Learned estimates of DFT results for known or invented materials:

ML-r2SCAN+rVV10 with HSE06 band edges run on hexagonal cadmium selenide (101̄0) on top of tetragonal barium titanate (110) finished: valence offset (film less substrate) = 1.69 eV
ML-r2SCAN+rVV10 with HSE06 band edges run on monoclinic arsenic telluride (100) on top of tetragonal bismuth oxybromide (001) finished: valence offset (film less substrate) = 2.88 eV
ML-r2SCAN+rVV10 with HSE06 band edges run on R-3m Bi2Te2S(0001) on Fm-3m KCl(100) finished: valence offset (film less substrate) = 2.03 eV
ML-r2SCAN+rVV10 with HSE06 band edges run on Ibam Ba2ZnSb2(010) on P21/c TaON(100) finished: valence offset (film less substrate) = 2.82 eV
ML-r2SCAN+rVV10 with HSE06 band edges run on cubic calcium telluride (100) on top of β-Mg₂Si(110) finished: valence offset (film less substrate) = -1.23 eV
ML-r2SCAN+rVV10 with HSE06 band edges run on cubic potassium chloride (100) on top of cubic magnesium germanide (110) finished: valence offset (film less substrate) = -5.41 eV
ML-r2SCAN+rVV10 with HSE06 band edges run on tetragonal yttrium pyrogermanate (100) on top of cubic calcium fluoride (111) finished: valence offset (film less substrate) = 1.35 eV
ML-r2SCAN+rVV10 with HSE06 band edges run on trigonal GST(0001) on top of λ-LaBO₃(101) finished: valence offset (film less substrate) = 2.05 eV
ML-r2SCAN+rVV10 with HSE06 band edges run on P-43m Cu3NbS4(100) on P63/mmc InGaO3(0001) finished: valence offset (film less substrate) = 2.30 eV
ML-r2SCAN+rVV10 with HSE06 band edges run on spinel magnesium scandium sulfide (110) on top of C54 RuAl₂(001) finished: valence offset (film less substrate) = -2.32 eV
ML-r2SCAN+rVV10 with HSE06 band edges run on hexagonal tungsten disulfide (0001) on top of spinel silver molybdate (111), coincidence cell 2 finished: valence offset (film less substrate) = 0.08 eV
ML-r2SCAN+rVV10 with HSE06 band edges run on orthorhombic RuGa₂(001) on top of hexagonal zinc oxide (101̄0) finished: valence offset (film less substrate) = 2.64 eV
ML-r2SCAN+rVV10 with HSE06 band edges run on orthorhombic cadmium diphosphide (100) on top of cubic gallium antimonide (110) finished: valence offset (film less substrate) = -0.85 eV
ML-r2SCAN+rVV10 with HSE06 band edges run on orthorhombic ruthenium diphosphide (101) on top of cubic lithium telluride (110), coincidence cell 4 finished: valence offset (film less substrate) = 0.91 eV
ML-r2SCAN+rVV10 with HSE06 band edges run on cubic zinc sulfide (100) on top of rhombohedral SmSI(0001) (remark: 4f levels left out) finished: valence offset (film less substrate) = 0.99 eV
ML-r2SCAN+rVV10 with HSE06 band edges run on zircon-type hafnium silicate (100) on top of orthorhombic ZrGeTe₄(010) finished: valence offset (film less substrate) = -4.08 eV